Estimates, from a fitted model

Columns: ML-estimated band gap [electron volts]; ML-estimated formation enthalpy [eV atom⁻¹]; ML-estimated temperature of fusion [K]; ML-estimated total thermal conductivity [W/m·K]
Ge2Sb2Se3S2 | 1.19, -0.31, 828, 0.79
CuBi2S4 [R3c] | 0.61, -0.35, 926, 0.66
PbC2Br2N2 | 3.62, 0.03, 513, 1.11
Ba0.25Ca0.75MnC2O6 [R-3m] | 4.98, -2.2, 1283, 2.82
Si0.04Sn0.96Te | 0.26, -0.29, 1002, 2.22
GaSiAgTe4 | 1.47, -0.26, 941, 1.10
Y0.9Sr0.1N | 1.83, -1.9, 2506, 5.4
GaCuGeTe4 | 0.70, -0.26, 922, 2.41
CsO12Te2V3 | 2.56, -2.0, 984, 1.30
Cs2I5BrPb | 1.71, -1.1, 765, 0.267
Cd0.97Cu0.03S | 2.38, -0.75, 1570, 7.4
rubidium silver bismuth chloride (Rb2AgBiCl6) | 2.67, -1.5, 760, 0.433
CsInSiTe4 | 1.68, -0.57, 929, 0.66
Rb6InTe4Br | 2.46, -1.2, 1000, 0.53
CsPb0.17Sn0.83I3 | 1.28, -1.0, 754, 0.330
SnMoS3 | 1.08, -0.70, 1176, 2.16